At the ML-r2SCAN level, PdTiSnS$_4$ (Imma, No. 74) shows a reflectance (450 nm) of 32.2 %.

At the ML-r2SCAN+rVV10 level, a neutral missing O atom (v$_\text{O}$) in Ge$_8$Se$_7$O (P$\bar{1}$, No. 2) (O-rich limit) shows a unrelaxed formation energy of 3.70 eV.

According to ML-r2SCAN+rVV10, K2ZrAs2 (Ibam) has an electron density of states mass of 2.9 m_e.

At the ML-r2SCAN level, Hf$_5$Rh$_4$Au (P4/mmm, No. 123) shows an elastic constant (C12) of 157 GPa.

According to ML-r2SCAN with HSE06 band edges, Pd3B on InP(001) (remark: this method failed a lab check) has a hole barrier of 0.92 eV.

According to ML-r2SCAN and HSE06, Co$_7$Br$_2$F$_{12}$ (P$\bar{6}$, No. 174) has a size of hydrostatic d of 0.15 pC/N.

According to ML-r2SCAN, In$_2$Ni (C2/m, No. 12) has a spin polarisation of current of 26 %.

At the ML-r2SCAN level, SrGd$_2$WO$_7$ (P2$_1$/c, No. 14) (absolute temperature 300 K) shows a frequency below which heat is carried (50%) of 46.0 cm-1.

At the ML-r2SCAN level, AlVAgBiS6 (Pmm2) shows an estimated least direct gap with spin-orbit coupling of 0.45 eV.

According to ML-r2SCAN, Sc$_2$NiSi$_3$ (Fmmm, No. 69) has a highest plasma frequency of 3.79 eV.

At the ML-r2SCAN level, Rh2Ni2Ir (C2/m) shows a mean interband ε2 from 800 to 2500 nm of 97.1.

At the ML-r2SCAN level, BaPtTi (P6$_3$/mmc, No. 194) shows a states at the Fermi level of 0.93 per eV per atom.